{"compound": "amorphous Ti49N30Ta21 oxide", "method": "ML-r2SCAN with HSE06's shift", "remark": "a learned potential made the glass; this method failed a lab check", "estimated Tauc optical gap [eV]": 3.9}
{"compound": "In0.6875Al0.3125As0.875P0.125/GaAs1−xSbx (x = 0.125) heterostructure, coherently strained to (001)-oriented InP", "method": "ML-HSE06 + spin-orbit coupling", "remark": "this method failed a lab check", "VBO (first layer relative to the second layer) [eV]": -0.4}
{"compound": "Fe5Si3–Ge(100) interface", "method": "ML-r2SCAN with HSE06 band edges", "remark": "this method failed a lab check", "n-type Schottky barrier [eV]": 0.6}
{"compound": "Cs2MoO4", "space_group": "Pnma", "method": "ML-HSE06 hybrid DFT", "electronic dielectric constant": 2.6}
{"compound": "ZrCr2B6", "space_group": "No. 71", "method": "ML-r2SCAN meta-GGA", "estimated energy gap [eV]": 0.0}
{"compound": "melt-quenched amorphous Si0.68Y0.26Ta0.06O1.9", "method": "an ML model of a learned potential", "ρ [g/cm³]": 3.3}
{"compound": "Sc2ZrO5", "space_group": "No. 194", "system": "(10-13) face", "method": "ML-r2SCAN meta-GGA", "γ_surf [J/m²]": 0.9}
{"compound": "Ruddlesden–Popper Ba3Zr2O7", "system": "I atom occupying an O lattice site (I_O), under the most favorable growth conditions for the defect", "method": "ML-r2SCAN with HSE06 band edges", "remark": "further charges may be stable", "midgap formation energy [eV]": 1.1}